The numbers that follow are not calculations or measurements: all are machine-learned estimates of what the specified method would give. Some random noise has been added.

For a system consisting of a single In atom replacing Si at the interface of Ti3Rh5 on SiGe(110) (remark: an idealized interface), the surrogate r²SCAN segregation energy per atom (most stable interface position minus a position inside the semiconductor) is -1.24 eV.
With exchange and correlation described by surrogate HSE, the binding energy (positive if they attract) (between neutral defects) for Bi on Al's site next to Sc on La's site in rhombohedral LaAlO3 (R-3c) is about 1.5 eV.
With the surrogate r²SCAN functional, the relaxed work of adhesion for Bi(0001) on Pd2Si(0001) with 4.2 atoms of H per square nanometre where the two meet (remark: not checked against measurements) works out to 0.4 J m⁻².
If you need the relaxed work of separation (cost per unit area of detaching the film, with the impurity on the more favourable face) for the Pb(001)/RuSi(110) stack with a sheet density of 2.8e14 H atoms per cm² between the layers (remark: not checked against measurements), surrogate r²SCAN gives 0.9 J m⁻².
Next is the Bi-Zn pair (Bi_O–Zn_i) in θ-Al2O3, where surrogate HSE puts the pairing energy (energy cost of separating the pair) for neutral defects at 2.2 eV.
In the case of the (C_Si–Ni_i) defect complex in zinc blende Si0.5Ge0.5 (F-43m, modeled as an ordered alloy), the E_b (positive = bound) for neutral pair from neutral constituents from surrogate HSE is 0.2 eV.
Entry for scandium on the gallium site complexed with carbon in an interstitial position in gallium phosphide: surrogate HSE binding energy of the complex (neutral defects, > 0 is attractive) = 1.14 eV.
We consider Si occupying one W site adjacent to P substituting for Se in 1L WSe2, for which the surrogate HSE binding energy (neutral pair relative to its separate neutral parts, positive if bound) is 0.71 eV.
Surrogate HSE predicts the pair binding energy (positive means attraction) for neutral pair from neutral constituents for a defect pair of S on a lattice site and a Zn interstitial in α-Ge to be about 2.02 eV.
The surrogate HSE data give the pair stabilization energy (energy saved by combining two neutral defects into a neutral complex) for a defect pair in 1L MoTe2 with an extra Zn atom on the monolayer next to an added vanadium atom on top of the layer as about 1.4 eV.
The short answer is that the surrogate HSE complex binding energy (neutral pair from neutral constituents, positive = bound) for the complex formed by an interstitial boron atom and a substitutional zirconium atom in diamond cubic Si (No. 227) is 4.1 eV.
Evaluating the segregation energy (negative when the best interface site is more stable than a site inside the semiconductor) for one Zn atom in an interstitial position at the junction of NiSi (MnP type) and SiGe(110) (remark: an idealized interface) with surrogate r²SCAN gives about -2.2 eV.
For the Mo3Ge/Ge(111) heterointerface hosting interstitial Ru (remark: an idealized interface), the segregation energy at the surrogate r²SCAN level of theory is -1.90 eV.
According to surrogate r2SCAN+rVV10, the film-substrate work of separation (including relaxation, with the impurity remaining on the surface where it is more stable) for a layer of Li(110) on a substrate of HfC(110) with 9.3 atoms of Zr per square nanometre sandwiched between them (remark: this method has passed no lab check, and failed one on pairs that react) equals 1.9 J m⁻².
For As on N's site next to O on N's site in h-BN (P63/mmc), the complex binding energy (> 0 is attractive) for neutral pair from neutral constituents at the surrogate HSE level of theory is about 0.5 eV.
The bulk-to-interface transfer energy (dopant energy at the best interface site minus that in the semiconductor) for the Ti interstitial where TaNi2Ga meets Ge(001) (remark: an idealized interface), according to surrogate r²SCAN, is -2.5 eV.
For the relaxed film-substrate work of separation for an interface holding 11.5 N atoms per square nanometre between Ir(001) and Na2O(111) (remark: this method failed a lab check: a work of adhesion's change between two substrates), the surrogate r2SCAN+rVV10 value is 0.72 J m⁻².
